Surrogate-model predictions

surrogate r2SCAN+rVV10 run on Sr(001) on top of lithium niobate-structured LiNbO3(11−20) (remark: this method failed a lab check: a work of adhesion's change between two substrates) finished: ideal work of separation = 1.48 J m-2
surrogate r2SCAN+rVV10 run on AgAlSe2(110)/SrS(100) finished: ideal work of separation = 0.61 J m-2
surrogate r2SCAN+rVV10 run on Pnma Cr3C2(001) on Pm-3m LaAlO3(100) (remark: this method failed a lab check: work of separation) finished: ideal work of separation = 2.3 J m-2
surrogate r2SCAN+rVV10 run on RhSi(110)/Ta(110) finished: ideal work of separation = 4.35 J m-2
surrogate r2SCAN+rVV10 run on TiW(100) [bcc (100)]/NaMgAs(001) (remark: this method failed a lab check: work of separation) finished: ideal work of separation = 0.8 J m-2
surrogate r2SCAN+rVV10 run on Fm-3m Co(100) on R-3m SrZrN2(10-14) (remark: this method failed a lab check: work of separation) finished: ideal work of separation = 1.17 J m-2
surrogate r2SCAN+rVV10 run on Pbcn V2C(110) on I-42d CuAlS2(110) (remark: this method failed a lab check: work of separation) finished: ideal work of separation = 2.8 J m-2
surrogate r2SCAN+rVV10 run on R-3m Bi(0001) on Pnnm CrB4(101) finished: ideal work of separation = 1.06 J m-2